Estimated by a model fitted to DFT

1. InNbO4(110) [P2/c]/CsS(101) [Immm] interface: surrogate r²SCAN+rVV10 work of separation 0.77 J/m²
2. CoSn2(100) [I4/mcm]/YIr2(111) [Fd-3m] interface: surrogate r²SCAN+rVV10 work of separation 2.97 J/m²
3. Pd(111)/SrHfO3(001): surrogate r²SCAN+rVV10 (remark: this method failed a lab check: a work of adhesion's change between two substrates) work of separation 1.41 J/m²
4. Zr(0001) on LiYF4(101) (scheelite structure): surrogate r²SCAN+rVV10 (remark: this method failed a lab check: a work of adhesion's change between two substrates) work of separation 0.86 J/m²
5. SnF3(110) [Fm-3m]/MgSe2(110) [Pa-3] interface: surrogate r²SCAN+rVV10 work of separation 1.08 J/m²
6. K2PtCl6(110) [Fm-3m]/Pb3O4(100) [Pbam] interface: surrogate r²SCAN+rVV10 work of separation 0.32 J/m²
7. Fm-3m Au(111) on R-3m Sr2NI(11-20): surrogate r²SCAN+rVV10 (remark: this method failed a lab check: work of separation) work of separation 1.09 J/m²
8. La4Ti3O12(0001) [R-3]/BiVO4(11-1) [C2/c] interface: surrogate r²SCAN+rVV10 work of separation 0.9 J/m²
9. NbAs2(001) [C2/m]/K2Te(110) [Fm-3m] interface: surrogate r²SCAN+rVV10 (remark: this method failed a lab check: work of separation) work of separation 0.77 J/m²
10. P-4m2 CdZnTe2(001) [zincblende (100)] on Fm-3m MnO(100): surrogate r²SCAN+rVV10 work of separation 0.73 J/m²
11. RbHoO2(0001) [R-3m]/GdTaO4(010) [P2/c] interface: surrogate r²SCAN+rVV10 work of separation 0.25 J/m²
12. BaAg2(011) [Imma]/IrO2(100) [P42/mnm] interface: surrogate r²SCAN+rVV10 work of separation 2.3 J/m²